compound  symmetry  case  functional  remark  result
a-GaTeSe (atomic ratio Ga:Te:Se = 23:44:33)  -  -  ML-r2SCAN+D3  a learned potential made the glass  formation energy per atom -0.23 eV per atom
LiSmSe2  R-3m  -  ML-r2SCAN and r2SCAN+rVV10  -  static dielectric constant 20.4
CsHo2Ag3Te5  Cmcm  at 300 K  ML-r2SCAN+rVV10  -  lattice thermal conductivity κ_pure of isotopically pure material 0.69 W/(m·K)
amorphous As57Te27Se16  -  -  ML-r2SCAN with HSE06's shift  a learned potential made the glass; this method failed a lab check  predicted Tauc gap energy ET 0.85 eV
LaTaSe4  P2/c  (010) surface  ML-r2SCAN+rVV10  -  valence band maximum below the vacuum level 5.98 eV
a-B9.9Al9.2Ge8.8P7.4O64.7  -  -  ML-r2SCAN+rVV10  a learned potential made the glass  mass density (ρ) 2.76 g cm⁻³
Au3Zr on amorphous HfSiO4 with 7 O/nm² between them  -  -  ML-DFT (r2SCAN)  a learned potential made the glass  W_sep (unrelaxed) 2.72 J/m2
β-Al0.75In0.5Ga0.75O3/β-Al1.25In0.25Ga0.5O3 on β-Ga2O3(010)  -  -  an ML model of a dielectric-dependent hybrid+SOC  this method failed a lab check  valence band lineup (β-Al0.75In0.5Ga0.75O3 measured from β-Al1.25In0.25Ga0.5O3) 0.18 eV
In0.1875Al0.8125N/In0.125Al0.75Ga0.125N on AlN(0001)  -  -  ML-HSE06+SOC  this method failed a lab check  valence band lineup (In0.1875Al0.8125N measured from In0.125Al0.75Ga0.125N) 0.08 eV
Li2MgBr4  Cmmm  europium dopant on a lithium site, in the growth that favours it most  ML-r2SCAN with HSE06 band edges  further charges may be stable  defect formation energy E^f for a mid-gap Fermi level -0.08 eV
MgS0.5Se0.5/In0.6875Al0.3125As0.5P0.5 interface, strained to AlAs (110)  -  -  ML-HSE06+SOC  this method failed a lab check  conduction band lineup (In0.6875Al0.3125As0.5P0.5 measured from MgS0.5Se0.5) -0.40 eV
InAlAs2(110)/NbAu2 interface  -  -  ML-DFT (r2SCAN)  -  areal energy density of the interface 1.01 J/m2
P3221 SiO2(01-11) on Pm-3m CaZrO3(110)  -  -  ML-r2SCAN+rVV10 with HSE06 band edges  -  valence band lineup (SiO2 measured from CaZrO3) -1.48 eV
tetragonal BaS3(001) with a tetragonal HgCdTe2(001) [zincblende (100)] overlayer  -  -  ML-r2SCAN+rVV10 with HSE06 band edges  -  valence band lineup (HgCdTe2 measured from BaS3) 1.44 eV
AgInW2O8  P2/c  niobium dopant on a tungsten site  ML-hybrid DFT (HSE06)  further charges may be stable  acceptor level (0/−) above Ev 0.63 eV
a-SiOBr (atomic ratio Si:O:Br = 54:9:37, ρ = 2.283 g/cm³)  -  -  ML-r2SCAN+rVV10  a learned potential made the glass  formation energy per atom -0.39 eV per atom
I4/mmm In(001) on F-43m YNiBi(100)  -  -  ML-r2SCAN+rVV10  this method failed a lab check  W_sep 1.67 J/m2
Re-terminated ReB2(0001) covered by Sr(001)  -  -  ML-r2SCAN+rVV10  this method failed a lab check  W_sep 1.82 J/m2
a-Si–B–O–N (38.2 at.% Si, 4.7 at.% B, 4.6 at.% O and 52.6 at.% N)  -  -  ML-DFT (r2SCAN)  a learned potential made the glass  low-frequency dielectric constant 8.1
PbZr/a-ZrO2 stack  -  -  ML-DFT (r2SCAN)  a learned potential made the glass; this method failed a lab check  effective work function (EWF) 3.75 eV
Ca2NbO4  Pbam  -  ML-hybrid DFT (HSE06)  -  high-frequency relative permittivity 4.00
NbO(AsO4)  P4/nmm  -  ML-hybrid DFT (HSE06)  -  static dielectric constant 12.9
Li2YScS4  P2/m  -  ML-DFT (r2SCAN)  -  shear modulus 36.5 GPa
a-TiNaSe (atomic ratio Ti:Na:Se = 43:23:34)  -  -  ML-r2SCAN+rVV10  a learned potential made the glass  formation energy per atom -0.72 eV per atom